P-3m1 Ti2O(01-11) on Fm-3m YP(100), fit 2 was studied in ML-r²SCAN+rVV10 (remark: this method failed a lab check), where its work of separation equals 1.82 J/m².